Surrogate-model predictions

formula & space group & case & method & remark & result \\
\hline
m-HfO$_{2}$ & - & Ni in an interstitial position complexed with H in an interstitial position & ML-predicted HSE06 & shallow levels aren't counted & (2+/1+) charge transition level above the VBM 2.87 eV \\
beta-Si3N4 & P63/m & Li on Si's site next to a vacancy of Si & ML-HSE06 & shallow levels aren't counted & (3−/4−) charge transition level above the VBM 3.06 eV \\
2H-MoS$_{2}$ & - & B dopant on a Mo site complexed with an As dopant on a S site & ML-estimated HSE06 & shallow levels aren't counted & (2−/3−) charge transition level above the VBM 1.36 eV \\
cadmium telluride CdTe & - & Ni in an interstitial position complexed with a W dopant on a Cd site & ML-HSE06 & shallow levels aren't counted & (2+/1+) charge transition level above the VBM 0.58 eV \\